Surrogate-model predictions for known or invented materials (not first-principles results).

Crystal & Space group & Theory & Remark & Result \\
\hline
amorphous SiO$_2$/HfO$_2$ with a mixed-oxide dipole layer (50% Mg, 50% Ta) & - & ML-r2SCAN meta-GGA & a learned potential made the glass; this method failed a lab check; the HfO2 is largely crystalline & threshold-voltage change (ΔV$_{TH}$) -0.16 V \\
CrNiTe & Cmcm & ML-r²SCAN+rVV10 & - & predicted bandgap 0.0 eV \\